Machine-learning estimates, not calculations

{"compound": "P6/mmm YCo5(11-21) on Pn-3m Ag2O(110)", "method": "ML-estimated r²SCAN+rVV10", "remark": "this method failed a lab check: work of separation", "work of separation [J/m²]": 3.52}
{"compound": "Fm-3m Ag(100) on P4/nmm LaSF(001)", "method": "ML-estimated r²SCAN+rVV10", "remark": "this method failed a lab check: work of separation", "work of separation [J/m²]": 0.91}
{"compound": "yttrium fluorosulfide (0001) on top of Ag₂BaGeS₄(001)", "method": "ML-estimated r²SCAN+rVV10", "work of separation [J/m²]": 0.69}
{"compound": "nickel monoboride (010) on top of Mo₂GaC(101̄2)", "method": "ML-estimated r²SCAN+rVV10", "work of separation [J/m²]": 3.17}
{"compound": "potassium(110) on top of Ca-terminated calcium titanate (010) (orthorhombic perovskite structure)", "method": "ML-estimated r²SCAN+rVV10", "remark": "this method failed a lab check: a work of adhesion's change between two substrates", "work of separation [J/m²]": 0.27}
{"compound": "Pnma YCuS2(001) on F-43m GaAs(111)B", "method": "ML-estimated r²SCAN+rVV10", "work of separation [J/m²]": 0.71}
{"compound": "Ni₂In₃(011̄1) on top of AlInN₂(010) [wurtzite (10-10)]", "method": "ML-estimated r²SCAN+rVV10", "remark": "this method failed a lab check: work of separation", "work of separation [J/m²]": 1.82}
{"compound": "potassium(100) on top of CoPt(100)", "method": "ML-estimated r²SCAN+rVV10", "work of separation [J/m²]": 1.7}
{"compound": "F-43m ScPtSb(100) on P42/mnm MgF2(110)", "method": "ML-estimated r²SCAN+rVV10", "work of separation [J/m²]": 0.78}
{"compound": "SrMg₂N₂(0001) on top of RbTmS₂(0001)", "method": "ML-estimated r²SCAN+rVV10", "work of separation [J/m²]": 0.2}
{"compound": "zirconium monotelluride (112̄0) on top of calcium hydride iodide (001)", "method": "ML-estimated r²SCAN+rVV10", "remark": "this method failed a lab check: work of separation", "work of separation [J/m²]": 0.27}
{"compound": "manganese bismuth (101̄0) on top of lanthanum yttrium oxide (001)", "method": "ML-estimated r²SCAN+rVV10", "remark": "this method failed a lab check: work of separation", "work of separation [J/m²]": 1.3}
{"compound": "strontium carbonate (100) on top of cadmium diphosphide (100)", "method": "ML-estimated r²SCAN+rVV10", "work of separation [J/m²]": 0.47}
{"compound": "chromium(110) on top of silver(111)", "method": "ML-estimated r²SCAN+rVV10", "work of separation [J/m²]": 2.93}
{"compound": "InGaAs₂(112) [zincblende (110)] on top of strontium hafnate (001)", "method": "ML-estimated r²SCAN+rVV10", "work of separation [J/m²]": 1.31}
{"compound": "Ca₂Pt₃O₈(0001) on top of calcium magnesium nitride (0001)", "method": "ML-estimated r²SCAN+rVV10", "work of separation [J/m²]": 1.4}
{"compound": "zinc cyanamide (110) on top of cadmium chloride (0001)", "method": "ML-estimated r²SCAN+rVV10", "work of separation [J/m²]": 0.22}
{"compound": "neodymium monotelluride (100) on top of magnesium chloride (0001)", "method": "ML-estimated r²SCAN+rVV10", "remark": "this method failed a lab check: work of separation", "work of separation [J/m²]": 0.2}
{"compound": "Ti₂GaN(0001) on top of bismuth selenide (0001)", "method": "ML-estimated r²SCAN+rVV10", "remark": "this method failed a lab check: work of separation", "work of separation [J/m²]": 2.94}
{"compound": "Ag₂SiS₃(001) on top of calcium sulfide (100)", "method": "ML-estimated r²SCAN+rVV10", "work of separation [J/m²]": 0.57}
{"compound": "Pm-3m YB6(111) on Pm-3m ScPd3(111)", "method": "ML-estimated r²SCAN+rVV10", "work of separation [J/m²]": 3.77}
{"compound": "barium orthotitanate (101̄) on top of LaSb₅O₁₂(101̄4)", "method": "ML-estimated r²SCAN+rVV10", "work of separation [J/m²]": 1.32}
{"compound": "copper scandium oxide (112̄2) on top of calcium sulfide (100)", "method": "ML-estimated r²SCAN+rVV10", "work of separation [J/m²]": 1.66}
{"compound": "monoclinic gallium oxide (100) on top of magnesium germanium arsenide (001)", "method": "ML-estimated r²SCAN+rVV10", "work of separation [J/m²]": 0.57}